# Learned estimates of DFT results for possibly hypothetical materials

With ML-r2SCAN+rVV10 with HSE06 band edges, we obtain for the fluorite-structured CaF₂ (111)/K (110) interface an electron barrier of 1.55 eV.

With ML-r2SCAN+rVV10, we obtain for the FeB-structured HfSi (210)/CoAl (110) interface (remark: this method failed a lab check) a work of separation of 3.26 J/m².

Calculations on a neutral oxygen monovacancy in monoclinic WZnYKO₆ (space group P2₁) (in the oxygen-rich limit) with ML-r2SCAN yield a formation energy of 5.35 eV.

With ML-r2SCAN+rVV10 with HSE06 band edges, we obtain for Li vacancy in La3LiSiSe7 (space group P63) (in the growth that favours it most) (remark: further charges may be stable) a formation energy with Fermi level in mid gap of 0.01 eV.

With ML-r2SCAN, we obtain for tetragonal GeZr₃₁O₆₄ (space group P-42m) an estimated band gap of 4.22 eV.

With ML-r2SCAN, we obtain for rhombohedral Pd₂Ir₂OsRh₁₅ (space group R-3m) a formation energy of 0.01 eV/atom.

Calculations on the SiGe (90.625% Ge)/SiGe (65.625% Ge) interface (substrate: Ge(001)) with ML-HSE06 + SOC (remark: this method failed a lab check) yield an electron barrier from the first layer into the second of -0.20 eV.

With ML-r2SCAN+rVV10, we obtain for C16H12Si4O4Zn (space group C2/c) a formation energy of -0.43 eV/atom.

With ML-r2SCAN with HSE06 band edges, we obtain for ScPd₂Ga on top of Si (111) (remark: this method failed a lab check) an electron barrier of 0.40 eV.

Calculations on tetragonal PdRh₃Ba₂As₄ (space group P-4m2) with ML-r2SCAN+rVV10 yield a plasma frequency of 3.77 eV.

With ML-r2SCAN+rVV10, we obtain for rhombohedral CaTl₂Se₂ (space group R-3m) an estimated band gap of 1.21 eV.

With ML-HSE06 + SOC, we obtain for the Zn₀.₅Mg₀.₅S₀.₅Se₀.₂₅Te₀.₂₅/AlGaAs (43.75% Al) interface (substrate: GaAs(001)) (remark: this method failed a lab check) an electron barrier from the first layer into the second of 0.15 eV.